- TiTeCl3F5 (space group Cm), S on F's site: ML-hybrid DFT (HSE06) (remark: further charges may be stable) transition level above valence band (+1/0) 2.01 eV